At the ML-r2SCAN meta-GGA level, crystalline Ir3Ni on amorphous Al2O3 (remark: a learned potential made the glass) shows a rigid work of separation of 1.26 J m-2.
According to ML-r2SCAN meta-GGA, AlZr on top of a-SiO₂ (remark: a learned potential made the glass) has a rigid work of separation of 1.51 J m-2.